These calculated values have been blurred a little, so none is exact.

With approximate DFT-HSE06, the migration barrier for 3D diffusion for migration of the Zr_B–V_B pair in zinc-blende BAs (F-43m, No. 216, -2 charge state) is 3.1 eV.
[approximate DFT-r2SCAN] The migration barrier for 3D diffusion for Al_i diffusion in MgO (magnesium oxide) (+1 charge state) is about 1.55 eV.
Going by approximate DFT-HSE06, the migration barrier for 3D diffusion for N migration by the vacancy mechanism in SiC (F-43m, 3C, on C's site, paired with a vacancy of C, charge +2, unpaired electrons: 1) should be about 4.41 eV.
The migration barrier for 3D diffusion that approximate DFT-r2SCAN assigns to P_i diffusion in zinc-blende ZnS (F-43m, No. 216, -1 charge state) is 0.84 eV.
Applied to Ti_i diffusion in bixbyite Y2O3 (Ia-3, No. 206, +2 charge state, unpaired electrons: 2), approximate DFT-HSE06 gives the migration barrier for 3D diffusion as about 1.6 eV.
